These calculated values have been blurred a little, so none is exact

formula, space group, case, theory, remark, result
bixbyite Y2O3, -, Al occupying one Y site with Hf substituting for Y as its nearest neighbour, approximate HSE06, -, "complex binding energy, Al_Y(+1) + Hf_Y(+1) → Al_Y–Hf_Y(+2) 0.49 eV"
w-AlN, -, Si-on-Al substitution in the first coordination shell of substitutional S on the N site, approximate HSE06, -, transition level above valence band (+1/0) 4.75 eV
SiC, P63mc, "Hf_int in charge state 0, 4H", approximate HSE06, "The lowest form's or the saddle's largest moves, in the smaller cell and then in HSE06, add up to over 0.8 Å, so HSE06's value is less sure", migration enthalpy (within the (0 0 1) plane) 2.13 eV
ZrO2, -, "Y_Zr + V_Zr complex, q = -5, monoclinic", approximate r2SCAN, "The guest and the vacancy have formal charges of one sign, so they may repel, and be kept together only by the definition", migration enthalpy (along [0 0 1]) 1.97 eV
monoclinic HfO2, -, nearest-neighbour configuration of S on the O sublattice and Cu at an interstitial site, approximate HSE06, a level of S_O–Cu_i may be missing, transition level above valence band (+2/+1) 2.2 eV
cubic ZnS, -, Na on Zn's site next to a vacancy of S, approximate HSE06, -, binding energy of the complex formed via Na_Zn(-1) + v_S(+2) → Na_Zn–v_S(+1) 1.71 eV
c-BN, -, complex of the Mg-on-B substitution and a single Mg atom replacing B at nearest-neighbour separation, approximate HSE06, -, location of ε(-1/-2) above the valence band edge 1.5 eV
Ga2O3, C2/m, "In interstitial in charge state +3, β-phase", approximate r2SCAN, "In r2SCAN a form with the displaced host atom further from the guest, or the host further rearranged, lies up to 0.2 eV below the lowest compact form", rate-limiting migration barrier (along [0 1 0]) 0.91 eV
"Hf0.5Zr0.5O2 in hafnia's polar orthorhombic form, with Hf and Zr in alternate (001) planes", -, F_O-Sc_Hf complex, approximate HSE06, -, +1/0 charge-state transition energy above the VBM 0.55 eV
A-La2O3, -, interstitial H immediately neighbouring the Ge-on-La substitution, approximate HSE06, the host may rearrange around Ge_La–H_i(0), +2/0 charge-state transition energy above the VBM 3.36 eV
"SiGe, ordered as zinc blende (the real alloy is random)", -, B on Si's site next to a vacancy of Si, approximate HSE06, B_Si–v_Si(-3) can rearrange into a lower defect; B_Si–v_Si can rearrange into a lower defect, -2/-3 thermodynamic level below the CBM -0.57 eV
wurtzite GaN, -, P on the N site paired with a N interstitial, approximate HSE06, -, transition level above valence band (0/-1) 2.19 eV
Si-I, -, N on the Si sublattice directly beside one O atom in an interstitial position, approximate HSE06, -, binding energy when E_F lies at the conduction band's bottom 0.64 eV
InGaZnO4, P2/m, "N_O substitutional defect next to one Si atom in place of a host Ga atom, an ordered alloy", approximate HSE06, -, "+3/+2 level, VBM-referenced 0.37 eV"
β-Si3N4, P63/m, single Hf atom replacing Si and Hf on the Si sublattice on neighbouring sites, approximate HSE06, -, binding energy (positive if they attract) (between neutral defects) 0.32 eV
wurtzite ZnO, -, first-neighbour pair formed by one Na atom in place of a host Zn atom and Al substituting for Zn, approximate HSE06, a level of Na_Zn may be missing, binding energy when E_F lies at the conduction band's bottom 0.63 eV
Y3Al5O12, Ia-3d, "interstitial molybdenum diffusion, garnet, charge +3, unpaired electrons: 3", approximate r2SCAN, -, migration energy (in all three dimensions) 1.85 eV
diamond-cubic Ge, -, In_Ge-P_Ge pair, approximate HSE06, -, binding energy (attraction positive) for In_Ge(-1) + P_Ge(+1) → In_Ge–P_Ge(0) 0.59 eV
cubic In2O3, -, Ga at a site normally held by In with one Mo atom in place of a host In atom as its nearest neighbour, approximate HSE06, -, stabilization energy of the pair in Ga_In(0) + Mo_In(+3) → Ga_In–Mo_In(+3) 0.18 eV
zinc-blende GaP, -, Te_P-H_i pair, approximate HSE06, Te_P–H_i(+2) is lower with its parts further apart, +2/0 charge-state transition energy above the VBM 0.37 eV
LaAlO3, -, "He_i in charge state 0, rhombohedral", approximate r2SCAN, -, activation energy for migration (in all three dimensions) 0.68 eV
Al, -, "substitutional Zr on the Al sublattice diffusing with a Al vacancy, fcc", approximate r2SCAN, -, long-range migration barrier (in all three dimensions) 1.01 eV
rutile SnO2, P42/mnm, nearest-neighbour pair of Nb on the Sn sublattice and a single Ga atom replacing Sn, approximate HSE06, -, charge-neutral pair binding energy 3.16 eV
quartz-type GeO2, -, Al replacing a Ge atom next to an Y atom occupying a Ge site, approximate HSE06, Al_Ge–Y_Ge can rearrange into a lower defect, energy of the -1/-2 transition above the valence band top 3.02 eV
zinc-blende AlAs, -, "N atom at an interstitial site with charge 0, unpaired electrons: 1", approximate HSE06, -, migration enthalpy (in all three dimensions) 1.66 eV
bulk 2H-MoS2, -, Nb in place of one Mo atom beside C substituting for S, approximate HSE06, -, E_B (neutral) -0.26 eV
WSe2, P63/mmc, "vacancy-mediated S_Se (V_Se partner), q = 0, bulk 2H", approximate r2SCAN, -, rate-limiting migration barrier (within the (0 0 1) plane) 3.42 eV
zinc-blende CdTe, -, Br interstitial carrying total charge +1, approximate r2SCAN, -, migration energy (in all three dimensions) 0.85 eV
MgO, Fm-3m, B on Mg's site next to interstitial H, approximate HSE06, -, binding energy of the 0 complex 4.26 eV
zinc-blende GaAs, -, single Se atom replacing As adjacent to one As atom in place of a host Ga atom, approximate HSE06, -, binding energy of the neutral pair 0.38 eV
Cu, -, "substitutional Au on the Cu sublattice diffusing with a Cu vacancy, fcc", approximate r2SCAN, -, diffusion barrier (in all three dimensions) 1.05 eV
corundum (Al2O3), -, nearest-neighbour configuration of one C atom in place of a host O atom and Ge on the Al sublattice, approximate HSE06, -, transition level above valence band (+1/0) 2.61 eV